Estimated by a model fitted to DFT

1. cubic Nb(110) on a cubic LuIr$_2$(100) substrate: ML-estimated r2SCAN+rVV10 W$_{sep}$ 4.46 J m⁻²
2. TiSi$_2$(010) [Cmcm] on a cubic Na(110) substrate: ML-estimated r2SCAN+rVV10 W$_{sep}$ 1.48 J m⁻²
3. Pbam Y4C5(110) on I222 Ag2BaSnS4(001): ML-estimated r2SCAN+rVV10 (remark: this method failed a lab check: work of separation) W$_{sep}$ 1.41 J m⁻²
4. tetragonal HfH$_2$(101) on a cubic NaH(100) substrate: ML-estimated r2SCAN+rVV10 (remark: this method failed a lab check: work of separation) W$_{sep}$ 0.83 J m⁻²
5. hexagonal WN(0001) on an orthorhombic Ta$_3$N$_5$(001) substrate: ML-estimated r2SCAN+rVV10 (remark: this method failed a lab check: work of separation) W$_{sep}$ 3.97 J m⁻²
6. Al(111)/CrB-structured VB(111) stack: ML-estimated r2SCAN+rVV10 (remark: this method has passed no lab check, and failed one on pairs that react) W$_{sep}$ 3.54 J m⁻²
7. Cmcm CrB(021) on P63/mmc V2AlC(0001): ML-estimated r2SCAN+rVV10 W$_{sep}$ 6.88 J m⁻²
8. cubic LaPb$_3$(110) on a tetragonal TaP(001) substrate: ML-estimated r2SCAN+rVV10 W$_{sep}$ 2.82 J m⁻²